- Cs2Sb3(N3)8 (P21/c): ML-r²SCAN hole effective mass mh* 7.3 m_0
- Sr2Sn7 (R-3m), neutral V_Sn center, Sn-rich: ML-r²SCAN ΔEf 0.36 eV
- InLaO3 (P-1): ML-r²SCAN static dielectric constant κ 18.8
- amorphous Ti50In36Ga9Zn5 oxide: ML-r²SCAN (remark: a learned potential made the glass) total dielectric constant (electronic + ionic) 21.6
- LaH2I (R-3m): ML-HSE06 estimated band gap Eg 3.19 eV
- melt-quenched amorphous Zr16.8Al16.4Ta2.5O64.3: ML-r2SCAN+rVV10 (remark: a learned potential made the glass) mass density 4.86 g cm⁻³
- Ge7H7CaNO6 (P21/m): ML-HSE06 estimated band gap Eg 3.53 eV
- Lu3ScZn3Ga4O15 (Pnma): ML-r²SCAN hole effective mass mh* 2.90 m_0
- Ce7Pt3 (P63mc): ML-r²SCAN formation energy per atom -0.73 eV/atom
- Zr2TiS6 (R-3m): ML-r2SCAN+D4 estimated band gap Eg 0.61 eV
- NiMnTaO6 (P42nm): ML-r2SCAN+U (remark: without LO-TO splitting) maximum zone-center phonon frequency (no LO-TO splitting) 807 cm⁻¹
- Li4Mg2SiTe2 (P-3m1), N on Si's site: ML-DD-RSH-CAM (remark: further charges may be stable) transition level ε(0/−1) measured from the VBM 1.37 eV
- Ta2V3B6 (Cmmm): ML-r²SCAN room-temperature resistivity 13.1 micro-ohm cm
- melt-quenched amorphous GaGeSiTeS (atomic ratio Ga:Ge:Si:Te:S = 10:31:13:18:28): ML-r2SCAN+D3 (remark: a learned potential made the glass) E_form -0.17 eV/atom
- Cs3Zn2PdF9 (P-3m1): ML-r²SCAN hole effective mass mh* 2.51 m_0
- Nb4TeMoO16 (F222): ML-HSE06 high-frequency relative permittivity 4.57